Estimates for ideal, clean interfaces

## Pd₂B(110) deposited on Mo₂C(101)
ML-predicted r²SCAN+rVV10 results
ideal work of separation (W_sep): 3.8 J/m²

## TiN(100) deposited on TaAs(001)
ML-predicted r²SCAN+rVV10 results
ideal work of separation (W_sep): 2.9 J/m²

## Pt₃Si(101̄) deposited on Ru(101̄0)
ML-predicted r²SCAN+rVV10 results
ideal work of separation (W_sep): 4.2 J/m²

## BiInO₃(100) deposited on orthorhombic SrZrO₃(001)
ML-predicted r²SCAN+rVV10 results
ideal work of separation (W_sep): 2.6 J/m²

## AgMg(110)/aluminium diboride-type MgB₂(101̄1) stack
ML-predicted r²SCAN+rVV10 results
remark: this method has passed no lab check, and failed one on pairs that react
separation work: 1.8 J/m²

## BaO(100) deposited on cubic SrZrO₃(100)
ML-predicted r²SCAN+rVV10 results
ideal work of separation (W_sep): 0.9 J/m²

## Ti₂AlN(0001) deposited on In₂Ge₂O₇(110)
ML-predicted r²SCAN+rVV10 results
remark: this method failed a lab check: work of separation
ideal work of separation (W_sep): 4.3 J/m²

## Ag₂F(101̄0) deposited on Sr₂Ta₂O₇(010)
ML-predicted r²SCAN+rVV10 results
remark: this method failed a lab check: work of separation
ideal work of separation (W_sep): 1 J/m²

## Pt₃Sn(111)/TaN(001) (rock salt type) stack
ML-predicted r²SCAN+rVV10 results
remark: this method has passed no lab check, and failed one on pairs that react
separation work: 3.1 J/m²

## Zr(0001)/N-terminated ε-Fe2N-type Ta₂N(112̄1) stack
ML-predicted r²SCAN+rVV10 results
remark: this method has passed no lab check, and failed one on pairs that react
separation work: 4.3 J/m²

## Y₂C(101̄4) deposited on Hf(0001)
ML-predicted r²SCAN+rVV10 results
ideal work of separation (W_sep): 2.4 J/m²

## I4/mmm NbGa3(101) on Pnma YAlO3(110)
ML-predicted r²SCAN+rVV10 results
remark: this method failed a lab check: work of separation
ideal work of separation (W_sep): 1.1 J/m²

## TiC(100) deposited on Co₂AlSi₂(112̄0)
ML-predicted r²SCAN+rVV10 results
ideal work of separation (W_sep): 2.4 J/m²

## BaAgSb(0001) deposited on TiS₃(001)
ML-predicted r²SCAN+rVV10 results
ideal work of separation (W_sep): 0.6 J/m²

## RbPrSe₂(101̄4) deposited on NdAlO₃(101̄4)
ML-predicted r²SCAN+rVV10 results
ideal work of separation (W_sep): 0.8 J/m²

## Fmmm Cs2P3(100) on I-43d Bi4Si3O12(110)
ML-predicted r²SCAN+rVV10 results
ideal work of separation (W_sep): 0.7 J/m²